Values estimated by a neural network:

formula & symmetry & system & theory & remark & result \\
\hline
amorphous Zn33Sb17Te50 & - & - & ML-r²SCAN+D3 & a learned potential made the glass & formation energy per atom (ΔE$_f$) -0.33 eV atom⁻¹ \\
Al$_{18}$Zn$_4$Ag$_5$Au & P3m1 & - & ML-r2SCAN & - & predicted bandgap 0.00 eV \\
Re$_3$Mo on an a-ZrO$_2$ substrate, interfacial oxygen 2 nm⁻² & - & - & ML-r2SCAN & a learned potential made the glass & unrelaxed work of adhesion 3.01 J m-2 \\
MgS & R3m & dysprosium at the magnesium position, at the allowed chemical potentials that minimize its formation energy & ML-r²SCAN with HSE06 band edges & further charges may be stable & formation energy ΔE$_f$ with the Fermi level at the center of the bandgap 0.05 eV \\
V6Cu16Al7 & Fm-3m & (110) surface & ML-RPBE & - & DFT-RPBE adsorption energy E$_{ads}$ of C 1.25 eV \\
Ti$_9$Ag$_2$Ru$_4$Pt$_3$ & P-31m & - & ML-r2SCAN & - & predicted bandgap 0.00 eV \\
Cu with H in solid solution (800 K) & - & - & ML-r2SCAN & - & grain boundary segregation free energy -0.20 eV \\
NaCl (001) (rock salt structure)/Ir (001) interface & - & - & ML-r²SCAN+rVV10 with HSE06 band edges & - & electron barrier height 3.17 eV \\
AlAs/In$_{0.4375}$Al$_{0.5625}$As$_{0.5}$P$_{0.5}$ on a (001) GaP substrate & - & - & ML-HSE06 + SOC & this method failed a lab check & valence band step from In$_{0.4375}$Al$_{0.5625}$As$_{0.5}$P$_{0.5}$ to AlAs -0.10 eV \\
Ba$_4$Fe$_3$O$_{10}$ & P1 & - & ML-HSE06 & - & high-frequency relative permittivity 5.30 \\
CaI2F8 & I-4 & - & ML-r2SCAN & - & high-frequency relative permittivity 2.53 \\
In$_{0.4375}$Ga$_{0.5625}$As/MgSe on a (001) InAs$_{0.25}$P$_{0.75}$ substrate & - & - & ML-HSE06 + SOC & this method failed a lab check & valence band step from MgSe to In$_{0.4375}$Ga$_{0.5625}$As 1.85 eV \\
Y$_3$Ir$_4$Pb$_2$ & I4/mmm & - & ML-r2SCAN & - & plasma energy ħω_p 3.34 eV \\
crystalline AlMo on amorphous ZrO2 with 2 O/nm² between them & - & - & ML-r2SCAN & a learned potential made the glass & unrelaxed work of adhesion 2.95 J m-2 \\
In$_{0.4375}$Al$_{0.25}$Ga$_{0.3125}$P/In$_{0.3125}$Al$_{0.6875}$P on a (001) GaAs substrate & - & - & ML-HSE06 + SOC & this method failed a lab check & conduction band step from In$_{0.4375}$Al$_{0.25}$Ga$_{0.3125}$P to In$_{0.3125}$Al$_{0.6875}$P -0.26 eV \\
In0.4375Ga0.5625As/Zn0.6875Mg0.3125S0.875Se0.125 on Zn0.125Cd0.875Se(001) & - & - & ML-HSE06 + SOC & this method failed a lab check & valence band step from Zn$_{0.6875}$Mg$_{0.3125}$S$_{0.875}$Se$_{0.125}$ to In$_{0.4375}$Ga$_{0.5625}$As 1.26 eV \\
VB (111) (CrB structure)/Na (110) interface & - & - & ML-r²SCAN+rVV10 & this method failed a lab check & interfacial work of separation 1.40 J m-2 \\
CNSOF$_5$ & Pnma & (011) face & ML-r²SCAN+rVV10 & - & E$_{vac}$ − E$_{VBM}$ 8.86 eV \\
BiAtO$_2$ & R-3m & (01-12) face & ML-r2SCAN & - & surface energy γ 0.20 J m-2 \\
amorphous Ir$_{66}$Pt$_{19}$Zr$_{15}$ & - & - & ML-r2SCAN & a learned potential made the glass & formation energy per atom (E$_{form}$) -0.31 eV atom⁻¹ \\
Ca3InS & Pm-3m & - & ML-r2SCAN & - & bulk resistivity at room temperature 47 μΩ·cm \\
Mn$_2$SbTe & P-6m2 & (11-22) face & ML-RPBE & - & DFT-RPBE adsorption energy E$_{ads}$ of N 0.78 eV \\
P21/c TlAsS2(001) on Pna21 ZnCl2(010) & - & - & ML-r²SCAN+rVV10 with HSE06 band edges & - & valence band step from ZnCl$_2$ to TlAsS$_2$ 2.26 eV \\
Ge$_{0.9375}$Sn$_{0.0625}$/Si$_{0.875}$Ge$_{0.125}$ on a (001) Ge substrate & - & - & ML-HSE06 + SOC & this method failed a lab check & conduction band step from Ge$_{0.9375}$Sn$_{0.0625}$ to Si$_{0.875}$Ge$_{0.125}$ -0.64 eV \\